Estimates from a network trained on simulations for materials that may not exist (not calculations):

When ZrZn₇ (Fm-3m) is calculated with ML-r²SCAN, the cohesive energy is 2.06 eV per atom. When AgBiSn₂O₆(O₂) (P1) is calculated with ML-PBEsol+U, the hydrostatic d coefficient magnitude is 5.81 pC/N.